# Predictions of a model fitted to DFT

When SbP2S6 in P42/m is calculated with ML-r²SCAN+rVV10, the hole mass is 1.9 m_e. When melt-quenched amorphous B44C41H15 (2.262 g/cm3) is calculated with ML-r²SCAN+rVV10 (remark: a learned potential made the glass), the formation energy is 0.3 eV/atom. When Hf3Au2PbB8 in #187 is calculated with ML-r²SCAN, the shear modulus is 83 GPa. We ran an ML model of the study of adsorption in HSE06 (starting from r²SCAN+rVV10's structures) on the (-113) face of silver gallium sulfide in #15 and found that its adsorption energy of S by HSE06 is 0.7 eV. When an YPt2/AlSb (001) stack is calculated with ML-r²SCAN, the interface energy is 0.2 J/m². When MgZr5Be4ZnNi5 in #123 is calculated with ML-r²SCAN, the plasma frequency is 3.3 eV. We ran ML-r²SCAN+rVV10 with HSE06 band edges on P substituting for Sn (P_Sn) in SnCdTe2 in #156 (in the growth that favours it most) (remark: further charges may be stable) and found that its formation energy with Fermi level in mid gap is 1.3 eV. When amorphous Ta98Sr2 oxide is calculated with ML-r²SCAN+rVV10 (remark: a learned potential made the glass), the density is 7.5 g/cm³. We ran ML-r²SCAN+rVV10 on NH3OF4 in #1 and found that its shear modulus is 7 GPa. When potassium hexachlorotellurate in #225 is calculated with ML-r²SCAN+rVV10, the estimated band gap is 2.6 eV. When C23H12OIr2 in #5 is calculated with ML-r²SCAN+rVV10, the mean electron mass is 5 electron masses. When Hf2Ni4AgSb2 in #1 is calculated with ML-r²SCAN, the estimated band gap is 0.0 eV.